Calculated results with some random noise added

1. anatase titanium dioxide, diffusion of O-site S via O vacancies, doubly positive: approximate DFT (r2SCAN) migration energy (Em) for three-dimensional transport 2 eV
2. SiO2 (P3221), Zn migration by the interstitial mechanism, α-quartz, charge +2: approximate hybrid DFT (HSE06) migration barrier height along [0 0 1] 0.05 eV
3. zinc-blende boron nitride, migration of the Cl interstitial, singly negative: approximate DFT (r2SCAN) (remark: The final single points moved r2SCAN's barrier by +0.13 eV, so it depends on the k-points, or on which electronic state a run finds; At the highest saddle the closed shell isn't the lowest electronic state; If the spin changes on the way, to 2 unpaired electrons, the barrier in r2SCAN in the smaller cell could be as low as 2.69 eV) migration energy (Em) for three-dimensional transport 2.82 eV
4. wurtzite aluminum nitride, migration of the H interstitial, singly positive: approximate DFT (r2SCAN) Em in the (0 0 1) plane 1.05 eV
5. GeO2 (P42/mnm), Zr migration by the vacancy mechanism, rutile, on Ge's site, paired with a vacancy of Ge, charge -4: approximate hybrid DFT (HSE06) migration barrier height along [1 1 0] 3.64 eV
6. LaAlO3 (R-3c), Zr migration by the interstitial mechanism, rhombohedral, charge +2, unpaired electrons: 2: approximate DFT (r2SCAN) (remark: In HSE06 the form with 0 unpaired electrons is 0.20 eV lower, and its own barrier is 2.22 eV) migration energy (Em) for three-dimensional transport 1.11 eV
7. wurtzite zinc oxide, migration of the Ge interstitial, doubly positive: approximate hybrid DFT (HSE06) (remark: In r2SCAN a form with the displaced host atom further from the guest, or the host further rearranged, lies up to 0.3 eV below the lowest compact form) Em in the (0 0 1) plane 0.93 eV